Rough figures, taken from calculations and perturbed at random

With approximate r2SCAN, we obtain for Fe in interstitial configuration [0] in Y2O3 in Ia-3 (bixbyite, unpaired electrons: 2) an energy barrier for diffusion (excluding formation) (in all three dimensions) of 1.12 eV.
With approximate HSE06, we obtain for Nb on Hf's site next to a vacancy of Hf in m-HfO2 (remark: Nb_Hf–v_Hf(-4) may not be converged; Nb_Hf–v_Hf can rearrange into a lower defect) a thermodynamic -3/-4 level above the valence band of 4.83 eV.
Calculations on a nearest-neighbor pair of a N atom at an interstitial site and Ga in place of one Al atom in wurtzite AlN in P63mc with approximate HSE06 yield a transition level above valence band (+3/+2) of 0.42 eV.
With approximate HSE06, we obtain for a C atom occupying an O site next to a Hf_Si substitution in α-quartz SiO2 (remark: C_O–Hf_Si(+1) may not be converged; the host may rearrange around C_O–Hf_Si(+1)) a +1/0 thermodynamic level (from VBM) of 3.33 eV.